Estimates, from a fitted model

# ML-estimated forbidden gap [eV]; ML-estimated heat of formation [eV per atom]; ML-estimated dielectric constant
C0.97Se0.03 2.4 0.06 5.9
Zn<sub>0.8</sub>Mg<sub>0.2</sub>Te 2.4 -0.69 10
La<sub>4</sub>SiSe<sub>4</sub>O<sub>4</sub> 2.1 -2.9 18
MgLiS 2.8 -1.3 12
In2SiNi0.01Ag2S5.99 2.4 -0.62 10
YCuGeTe<sub>4</sub> 0.45 -0.66 18
CdAs<sub>4</sub>Pb<sub>2</sub>S<sub>9</sub> 1.9 -0.32 35
K3Ta3(InO6)2 4.1 -2.7 15